- intermetallic Y$_3$CuZn (Cmcm): ML-r2SCAN meta-GGA average interband contribution to Im(ε) in the 800–2500 nm range 34.7
- barium actinium oxide Ba$_2$Ac$_2$O$_5$ (Ima2): ML-r2SCAN meta-GGA mean atomic volume 21.7 Å³ per atom
- As$_5$Se$_4$ (P2$_1$/c), at a temperature of 300 K: ML-r2SCAN meta-GGA lattice part of the thermal conductivity along c 0.73 W/m-K
- BiGaSr$_3$Te$_2$Se$_5$ (P-1): ML-r²SCAN with spin–orbit coupling linear spin-splitting coefficient for holes 0.0000 eV Å